Approximate values: calculated results with some random noise added.

Based on approximate r2SCAN, the energy barrier for three-dimensional migration for diffusion of Co-site Sn via Co vacancies in hcp cobalt (P63/mmc, #194) is estimated at 0.61 eV.
Checked the approximate HSE06 energy barrier for three-dimensional migration for Sb migration by the interstitial mechanism in LaAlO3 (R-3c, rhombohedral, charge +3) and got about 1.09 eV.
The entry for migration of the As interstitial in rhombohedral yttrium oxyfluoride (R-3m, #166, q = -1) (remark: The lowest form's or the saddle's largest moves, in the smaller cell and then in HSE06, add up to over 0.8 Å, so HSE06's value is less sure) records the approximate r2SCAN energy barrier for three-dimensional migration as about 1.17 eV.
Our approximate HSE06 estimate of the energy barrier for three-dimensional migration for migration of the Br interstitial in bixbyite scandium oxide (Ia-3, #206, q = +1) is 1.9 eV.
With exchange and correlation described by approximate r2SCAN, the energy barrier for three-dimensional migration for Mg migration by the interstitial mechanism in ZnSe (F-43m, zinc-blende, charge +2) is 0.66 eV.
For a system consisting of migration of the Be interstitial in bulk 2H-tungsten diselenide (P63/mmc, #194, q = +2), the approximate r2SCAN migration barrier in the (0 0 1) plane is 0.66 eV.
We report the approximate HSE06 energy barrier for three-dimensional migration for migration of the Pd interstitial in magnesium oxide (MgO) (q = +2) as 0.96 eV.
Evaluating the energy barrier for three-dimensional migration for migration of the Ti interstitial in garnet YAG (Ia-3d, #230, q = +4) (remark: In r2SCAN a form with the displaced host atom further from the guest, or the host further rearranged, lies up to 0.2 eV below the lowest compact form) with approximate HSE06 gives 1.1 eV.
Entry for migration of the S interstitial in bixbyite scandium oxide (Ia-3, #206, q = +2): approximate HSE06 energy barrier for three-dimensional migration = 1.40 eV.
The approximate HSE06 number for the ΔE_m ([0 0 1] direction) of migration of the W interstitial in rutile germanium dioxide (P42/mnm, #136, q = +3, unpaired electrons: 1) is about 2.30 eV.
